Estimated by a model fitted to DFT

Fd3̄m LaRh₂ (111) on top of Fm3̄m Pd (110); ML-predicted r²SCAN+rVV10; interfacial work of separation 3.87 J m-2
Fd-3m ZrMo2(111) on R-3c InBO3(10-11); ML-predicted r²SCAN+rVV10 (remark: this method failed a lab check: work of separation); interfacial work of separation 2.7 J m-2
Pm-3m VTc(111) on P42/mnm CrO2(100); ML-predicted r²SCAN+rVV10; interfacial work of separation 2.98 J m-2
P63/mmc Nb2AlC(0001) on Pm-3m SrHg(111); ML-predicted r²SCAN+rVV10; interfacial work of separation 2.26 J m-2
Fd-3m C(111) on I41/a SrAu2O4(110); ML-predicted r²SCAN+rVV10; interfacial work of separation 2.79 J m-2
I4̄2m Cu₂ZnGeSe₄ (001) on top of Fm3̄m NaCl (100); ML-predicted r²SCAN+rVV10; interfacial work of separation 0.38 J m-2
Cmc2₁ SrBi₂Ta₂O₉ (100) on top of F4̄3m GaAs (100); ML-predicted r²SCAN+rVV10; interfacial work of separation 1.69 J m-2
Ce(001) on TaN(11−20) (ε-TaN structure); ML-predicted r²SCAN+rVV10 (remark: this method has passed no lab check, and failed one on pairs that react); interfacial work of separation 3.03 J m-2